| Formula | Symmetry | System | Theory | Remark | Result |
|---|---|---|---|---|---|
| silver(100) [Fm-3m]/BaTiSi3O9(0001) [P-6c2] interface | - | - | ML-r2SCAN+rVV10 | this method failed a lab check | ideal work of separation 1.10 J/m2 |
| amorphous As21Sb12Te54Se13 | - | - | ML-HSE06 | a learned potential made the glass | predicted E_g excluding tail states 1.34 eV |
| titanium disilicide (001) [Fddd]/AgCu2PS4(010) [Pmn2_1] interface | - | - | ML-r2SCAN+rVV10 | this method failed a lab check | ideal work of separation 1.41 J/m2 |
| Pa3B12P6Os10Ru2 | C2 | - | ML-HSE06 | - | predicted band gap 0.04 eV |
| interface between titanium dioxide and tungsten disulfide monolayer | - | - | ML-r2SCAN with hybrid band edges | a learned potential made the glass; this method failed a lab check | conduction band offset (CBO, the insulator minus the semiconductor) -0.03 eV |
| coulsellite (Na3CaMg3AlF14) | - | (0001)-oriented surface | ML-r2SCAN | - | VBM depth below vacuum 7.79 eV |
| Nd2MgIr2 | Immm | - | ML-r2SCAN | 4f levels left out | predicted band gap 0.00 eV |
| tetragonal LaMo4Ni2 | P4_2/mnm | - | ML-r2SCAN | - | bare plasma frequency ω_pl 3.46 eV |
| orthorhombic lithium zirconium oxide | Fddd | - | ML-r2SCAN | - | bulk modulus K 105 GPa |
| orthorhombic I2O | Cmc2_1 | - | ML-r2SCAN+rVV10 | - | formation enthalpy -0.03 eV/atom |
| Fm-3m TiC(100) on P63/mmc La(0001) | - | - | ML-r2SCAN+rVV10 | this method failed a lab check | ideal work of separation 2.39 J/m2 |
| Ti3Sb/germanium(100) contact | - | - | ML-r2SCAN | - | interface energy 0.10 J/m2 |
| Pb2AlOsO6 | P1 | - | ML-PBE0 | without LO-TO splitting | maximum zone-center phonon frequency (no LO-TO splitting) 819 1/cm |
| nickel(111)/α-In2Se3 monolayer (tetrahedral indium down) | - | - | ML-r2SCAN+rVV10 | - | W_ad (unrelaxed) 1.28 J/m2 |
| scheelite-type yttrium(III) phosphate | - | - | ML-r2SCAN | - | static dielectric constant κ 10.9 |
| BGe2O4Br3 | Pc | - | ML-G0W0 with spin-orbit coupling | - | predicted band gap 6.06 eV |